| Compound | Symmetry | Theory | Remark | Result |
|---|---|---|---|---|
| Cr2BiYO6 | R3, No. 146 | ML-HSE06 | - | estimated electronic band gap 3.74 eV |
| Ni2In3 on Ga2AsP(001) | - | ML-r2SCAN | - | specific interfacial energy 0.93 J/m2 |
| KSiSe3 | R-3, No. 148 | ML-HSE06 with spin-orbit coupling | - | estimated electronic band gap 2.39 eV |
| InNbTa2 | P4/mmm, No. 123 | ML-r2SCAN | - | plasma frequency 3.83 eV |
| GaAs/Zn0.5625Cd0.3125Mg0.125Se heterojunction on GaAs(001) | - | ML-HSE06 with spin–orbit coupling | this method failed a lab check | barrier height for electrons going from GaAs to Zn0.5625Cd0.3125Mg0.125Se -0.15 eV |
| melt-quenched amorphous HfO2-GeO2-Al2O3 (26 mol% GeO2 and 4.2 mol% Al2O3, balance HfO2) | - | ML-r2SCAN with HSE06's shift | a learned potential made the glass; this method failed a lab check | estimated optical band gap (Tauc) 5.32 eV |
| bilayer FeSbSe3 | - | ML-r2SCAN+rVV10 | this method failed a lab check | interfacial work of separation 0.322 J/m2 |
| Os2MgHf3P(01-12) surface | R3, No. 146 | ML-r2SCAN | - | E_surf 1.88 J/m2 |